# Surrogate-model predictions for real and hypothetical materials (not first-principles results)

When Pt4Co3Sb [I4/mmm] is calculated with ML-r²SCAN, from the Fermi surface, the ⟨ω_p⟩ is 4.32 eV.
When Co5Fe12Zr2 [R-3m] is calculated with ML-DFT-r2SCAN, the plasma energy ħω_p is 3.41 eV.
When MnRh6As [P4/mmm] is calculated with ML-DFT-r2SCAN, the plasma energy ħω_p is 3.92 eV.
We ran ML-DFT-r2SCAN on NiTeAs [P4/nmm] and found that its plasma energy ħω_p is 4.78 eV.
When PbAl7Co6Mn2 [I4/mmm] is calculated with ML-DFT-r2SCAN, the plasma energy ħω_p is 3.20 eV.
We ran ML-DFT-r2SCAN on Mn2Pd9Au [P4/mmm] and found that its plasma energy ħω_p is 4.84 eV.
We ran ML-DFT-r2SCAN on Ca5In6Al9 [R-3m] and found that its plasma energy ħω_p is 3.95 eV.
When Al2Pd7InBa2 [C2] is calculated with ML-DFT-r2SCAN, the plasma energy ħω_p is 3.44 eV.
When Ni3Y4Si [Pmm2] is calculated with ML-DFT-r2SCAN, the plasma energy ħω_p is 2.88 eV.
When InAuV4C2 [P-6m2] is calculated with ML-DFT-r2SCAN, the plasma energy ħω_p is 2.98 eV.
When Bi2Hf4SbAs [P-3m1] is calculated with ML-DFT-r2SCAN, the plasma energy ħω_p is 2.33 eV.
When Rh4MgY2P3 [P-4m2] is calculated with ML-DFT-r2SCAN, the plasma energy ħω_p is 3.17 eV.
We ran ML-DFT-r2SCAN on Sc2ZrN6 [P6/mmm] and found that its plasma energy ħω_p is 4.14 eV.
When SrLa5O4 [Immm] is calculated with ML-DFT-r2SCAN, the plasma energy ħω_p is 3.31 eV.
When IrMo2Ni4Co3Zn6 [Pmm2] is calculated with ML-DFT-r2SCAN, the plasma energy ħω_p is 2.71 eV.
We ran ML-DFT-r2SCAN on Mo2RuY [P4/mmm] and found that its plasma energy ħω_p is 5.46 eV.